formula	symmetry	method	remark	result
monoclinic TaNb2W2Mo4	C2/m, no. 12	ML-DFT-r2SCAN	-	elastic shear modulus 108 GPa
2L-Nb3SBr7	-	ML-r²SCAN+rVV10	this method failed a lab check	reversible work of separation per unit interface area 0.248 J/m2
orthorhombic PbLuAuS3	Cmcm, no. 63	ML-DFT-r2SCAN	-	predicted VBM–CBM gap 1.52 eV
monoclinic AgAlTi2O6	C2/c, no. 15	ML-DFT-HSE06	-	high-frequency relative permittivity 3.50